Values estimated by a neural network (not calculations):

Q: What does ML-DFT (r2SCAN) give for La2TaMnSi2 (lanthanum tantalum manganese silicide) (P-4m2)?
A: The plasma frequency is 2.1 eV.

Task: estimate the ML-r²SCAN+rVV10 with HSE06 band edges result for the Zn(10-10)/ML PdS2 junction (remark: this method failed a lab check).
Answer: electron barrier 0.5 eV

Q: What does ML-hybrid DFT (HSE06) give for amorphous Si0.67Sc0.23Al0.1O1.835 (remark: a learned potential made the glass)?
A: The estimated gap with tail states is 5.7 eV.

Q: What does ML-DFT (r2SCAN) give for BiInS3 (Pna21) (at 300 K)?
A: The isotopically pure lattice thermal conductivity is 1.0 W/(m K).

Task: estimate the ML-DFT (r2SCAN) result for Li2SnGeS4 (Cm) (temperature: 300).
Answer: mean lattice thermal conductivity with one isotope of each element at 300 K by the Boltzmann equation in r2SCAN 1.3 W/(m K)

Q: What does an ML model of a dielectric-dependent hybrid+SOC give for a KTaO3/CaTi0.5Hf0.5O3 heterostructure, pseudomorphic on SrTiO3(001) (remark: this method failed a lab check)?
A: The electron barrier from the first layer into the second is 1.1 eV.

Q: What does ML-r²SCAN+U give for TiV2O4 (titanium vanadium oxide) (P2_1) (remark: without LO-TO splitting)?
A: The highest zone-center phonon is 636 cm⁻¹.

Q: What does ML-hybrid DFT (HSE06) give for Ni3Sb3Sn3Te13 (P-3m1)?
A: The estimated band gap is 0.0 eV.

Q: What does ML-r²SCAN with HSE06 band edges give for ZnO(10-10) covered by ScB2 (remark: this method failed a lab check)?
A: The electron barrier is -0.1 eV.

Task: estimate the ML-DFT (r2SCAN) result for the Ti-In-Mn compound Ti4In3Mn (P4/mmm).
Answer: formation energy -0.2 eV per atom

Task: estimate the ML-DFT (r2SCAN) result for B8Mo3S4Ti4V5 (Amm2).
Answer: formation energy -1.0 eV per atom

Q: What does ML-DFT (PBEsol) give for Ag5S3 (silver sulfide) (C2/m)?
A: The bulk modulus is 53 GPa.